Estimates, from a fitted model

# ML-estimated Debye temperature [K]; ML-estimated volume per atom [Å³/atom]; ML-estimated formation enthalpy [eV/atom]; ML-estimated hardness [GPa]; ML-estimated bulk modulus [GPa]
Cu3 O12 Ru4 Zn1 | 480 10.04 -1.10 12.3 233
Ca3 Ge9 Si8 Y10 Zn3 | 370 20.9 -0.75 5.5 80
BaFe2Ge9 | 304 18.71 -0.20 5.0 80
K7 Nb1 Sb4 | 159 38.2 -0.54 1.25 16.2
Na3GaN2 | 432 14.41 -0.33 4.22 59
La1 Nb3 O12 Sr4 | 431 14.09 -3.28 7.3 131
TaCoFe | 363 13.03 -0.21 13.8 228
Cd4 Gd1 Sb5 Sr2 | 190 29.6 -0.67 1.98 42.5
Na3 O6 Sb1 Zn2 | 477 11.17 -1.87 3.50 103
RbLa0.2Ho0.8O2 | 340 17.66 -3.01 4.31 84
Zn2Ru2O2Se3 | 264 16.00 -0.81 3.97 100
La1 Ni4 P12 | 540 15.03 -0.53 10.9 135
Ru0.81Rh0.19 | 512 13.57 0.00 3.10 301
LaZnSi3 | 380 19.59 -0.47 5.7 86
AlGePd5 | 313 14.74 -0.62 4.27 166
In1 Mg1 Tm1 | 280 24.4 -0.45 2.53 61
Mo0.94Co0.06 | 441 15.27 0.02 4.38 269
Bi1 Mg1 | 159 29.1 -0.27 1.02 35.3
Cr2.1Co0.9Al | 575 12.18 -0.19 7.2 158
Co1 P1 Yb1 | 306 15.74 -1.09 7.6 123
Gd1 Pt4 Sn1 | 227 18.05 -0.82 5.1 179
NiBi3Se | 136 25.7 -0.17 1.72 49.2
Mn2C (Pnnm) | 535 9.76 -0.10 11.6 171
Ag1 Al1 Ca2 Ge2 (No. 62) | 316 22.2 -0.55 3.77 59